Task: estimate the ML-r²SCAN result for crystalline Ti3Mo in contact with a-ZrO2, with 2 O/nm² at the interface (remark: a learned potential made the glass; this method failed a lab check).
Answer: effective workfunction Φ_eff 3.58 eV

Task: estimate the ML-r²SCAN result for BaBi in contact with a-Al2O3 (remark: a learned potential made the glass; this method failed a lab check).
Answer: effective workfunction Φ_eff 3.39 eV

Task: estimate the ML-r²SCAN result for Co3Ti in contact with a-HfSiO4 (remark: a learned potential made the glass; this method failed a lab check).
Answer: effective workfunction Φ_eff 4.26 eV

Q: What does ML-r²SCAN give for Ta3Zr in contact with a-HfSiO4, with 4.5 O/nm² at the interface (remark: a learned potential made the glass; this method failed a lab check)?
A: The effective workfunction Φ_eff is 4.11 eV.